Q: What does ML-r2SCAN+rVV10 give for CoAl(110) deposited on IrO₂(100) (rutile type) (remark: this method failed a lab check)?
A: The ideal work of separation (W_sep) is 3.65 J/m2.

Task: estimate the ML-r2SCAN+rVV10 result for Pb(001) deposited on TaC(110) (rock salt type) (remark: this method failed a lab check).
Answer: ideal work of separation (W_sep) 2.02 J/m2

Task: estimate the ML-r2SCAN+rVV10 result for Pt(001) deposited on NbSi₂(11−21) (C40 type) (remark: this method failed a lab check).
Answer: ideal work of separation (W_sep) 4.98 J/m2

Q: What does ML-r2SCAN+rVV10 give for Sb(0001) deposited on YAlO₃(010) (orthorhombic perovskite type) (remark: this method failed a lab check)?
A: The ideal work of separation (W_sep) is 0.91 J/m2.

Task: estimate the ML-r2SCAN+rVV10 result for Sn(100) deposited on N-terminated Ti₃AlN(111) (antiperovskite type) (remark: this method failed a lab check).
Answer: ideal work of separation (W_sep) 1.72 J/m2

Q: What does ML-r2SCAN+rVV10 give for Mo(110) deposited on ReO₃(110) (rhenium trioxide type) (remark: this method failed a lab check)?
A: The ideal work of separation (W_sep) is 2.85 J/m2.

Q: What does ML-r2SCAN+rVV10 give for Re(0001) deposited on WO₃(001) (monoclinic tungsten trioxide type) (remark: this method failed a lab check)?
A: The ideal work of separation (W_sep) is 1.21 J/m2.

Task: estimate the ML-r2SCAN+rVV10 result for Tl(0001) deposited on Zr-terminated SrZrO₃(101) (orthorhombic perovskite type) (remark: this method failed a lab check).
Answer: ideal work of separation (W_sep) 0.62 J/m2

Q: What does ML-r2SCAN+rVV10 give for TiAl(101) deposited on SiC(110) (zinc blende structure) (remark: this method failed a lab check)?
A: The ideal work of separation (W_sep) is 3.47 J/m2.

Q: What does ML-r2SCAN+rVV10 give for Nb(110) deposited on VN(001) (rock salt type) (remark: this method failed a lab check)?
A: The ideal work of separation (W_sep) is 3.03 J/m2.

Task: estimate the ML-r2SCAN+rVV10 result for Ta(110) deposited on RuO₂(101) (rutile type) (remark: this method failed a lab check).
Answer: ideal work of separation (W_sep) 5.32 J/m2

Task: estimate the ML-r2SCAN+rVV10 result for Au(001) deposited on LaInO₃(010) (orthorhombic perovskite type) (remark: this method failed a lab check).
Answer: ideal work of separation (W_sep) 1.57 J/m2

Task: estimate the ML-r2SCAN+rVV10 result for Rh(111) deposited on VN(001) (rock salt type) (remark: this method failed a lab check).
Answer: ideal work of separation (W_sep) 2.73 J/m2

Q: What does ML-r2SCAN+rVV10 give for Ru(0001) deposited on Sr₂TiO₄(001) (K2NiF4 type) (remark: this method failed a lab check)?
A: The ideal work of separation (W_sep) is 1.03 J/m2.

Q: What does ML-r2SCAN+rVV10 give for Pd(111) deposited on TaN-terminated Ta₂N(10−11) (ε-Fe2N type) (remark: this method failed a lab check)?
A: The ideal work of separation (W_sep) is 3.52 J/m2.

Q: What does ML-r2SCAN+rVV10 give for Mo(110) on SnO2-ended BaSnO3(001) (cubic perovskite structure) (remark: this method failed a lab check)?
A: The ideal work of separation (W_sep) is 2.76 J/m2.